Machine-learning estimates, not calculations

Within estimated r2SCAN+rVV10, Pm-3m TbMg(100) on Fm-3m PbTe(100) (remark: this method failed a lab check: work of separation) is found to have an ideal work of separation (W_sep) of 2.01 J m⁻².
Within estimated r2SCAN+rVV10, strontium molybdate (001) grown on zinc germanium nitride (010) is found to have an ideal work of separation (W_sep) of 1.62 J m⁻².
nickel(II) sulfide (10-11) grown on NbGa3 (112) was studied in estimated r2SCAN+rVV10, where its ideal work of separation (W_sep) equals 1.98 J m⁻².
Within estimated r2SCAN+rVV10, LuPd (110) grown on tantalum (100) is found to have an ideal work of separation (W_sep) of 3.06 J m⁻².
yttrium diboride (10-11) grown on Na3OCl (100) was studied in estimated r2SCAN+rVV10 (remark: this method failed a lab check: work of separation), where its ideal work of separation (W_sep) equals 1.31 J m⁻².
Ti2GaN (0001) grown on rhombohedral gallium oxide (0001) was studied in estimated r2SCAN+rVV10 (remark: this method failed a lab check: work of separation), where its ideal work of separation (W_sep) equals 3.38 J m⁻².
Within estimated r2SCAN+rVV10, dihafnium silicide (001) grown on chromium nitride (100) (remark: this method failed a lab check: work of separation) is found to have an ideal work of separation (W_sep) of 3.38 J m⁻².
Within estimated r2SCAN+rVV10, dicalcium silicide (001) grown on Ba2OTe (001) is found to have an ideal work of separation (W_sep) of 0.49 J m⁻².